Approximate values from a learned model for real and hypothetical materials

When Mg8In7RuF40 (C2, monoclinic) is calculated with ML-r2SCAN shifted to the HSE06 gap, the direct absorption at 589 nm is 0.0 per μm. When LaCu3In3 (Pmmn, orthorhombic) is calculated with ML-r2SCAN, the permittivity at 633 nm (ε1) is -5.7. We ran ML-HSE06 on AgScV2Te4 (P21/m, monoclinic) and found that its magnetisation is 0.000 T. When Sr3U2HSBr13 (P63mc) is calculated with ML-r2SCAN+rVV10, the predicted least direct gap is 1.26 eV. We ran ML-HSE06+SOC on the junction between HgCdTe (68.75% Hg) and CdMgTe (50% Cd), pseudomorphic on CdTe(001) and found that its predicted second layer's gap is 2.06 eV. We ran ML-r2SCAN on Ti12Mn8Nb5Ge15 (I-4, tetragonal) and found that its reflectance (650 nm) is 52.6 %. We ran ML-r2SCAN on FeNi15Ge4 (P4/mmm, tetragonal) and found that its resistivity times mean free path along worst axis is 51 ×10⁻¹⁶ Ω m². We ran ML-r2SCAN+rVV10 on EuCuBi (P63/mmc, hexagonal) and found that its spin polarisation at Fermi level is 96 %. When a (011)-oriented surface of BaLaCuSeS2 (Cmcm, orthorhombic) (from the bulk band edges) is calculated with ML-HSE06, the electron affinity is 3.60 eV. We ran ML-r2SCAN on Sc2PdLa (P4mm) and found that its lowest plasmon is 11.5 eV. When KCaI3 (Pnma, orthorhombic) is calculated with ML-r2SCAN+rVV10 shifted to the HSE06 gap, the refractive index at 589 nm (along c) is 1.90. When La5Fe2Ag2 (Cmce, orthorhombic) is calculated with ML-r2SCAN, the resistivity times mean free path along worst axis is 42.0 ×10⁻¹⁶ Ω m².